Estimated by a model fitted to DFT

Task: estimate the surrogate r²SCAN+rVV10 result for Re (0001) on a γ-LiAlO2-type LiAlO2 (100) substrate (remark: this method failed a lab check: a work of adhesion's change between two substrates).
Answer: work of interfacial separation per unit area 0.68 J/m²

Task: estimate the surrogate r²SCAN+rVV10 result for Co(0001) on PdSi(111) (MnP structure) (remark: this method has passed no lab check, and failed one on pairs that react).
Answer: work of interfacial separation per unit area 3.41 J/m²

Task: estimate the surrogate r²SCAN+rVV10 result for P4/nmm PrSF(001) on P-43m Cu3TaS4(100).
Answer: interface separation energy 0.85 J/m²

Q: What does surrogate r²SCAN+rVV10 give for the tetragonal TaO2 (100)/orthorhombic Cs2P3 (001) interface (remark: this method failed a lab check: work of separation)?
A: The interface separation energy is 0.41 J/m².